Surrogate-model predictions

{"compound": "film of P21/m tantalum triselenide (001) on P-6m2 tungsten carbide (10-10)", "method": "estimated r²SCAN+rVV10", "interfacial work of separation [J/m2]": 1.05}
{"compound": "tin monoxide (001)/potassium(110) interface", "method": "estimated r²SCAN+rVV10", "remark": "this method failed a lab check: a work of adhesion's change between two substrates", "interfacial work of separation [J/m2]": 0.32}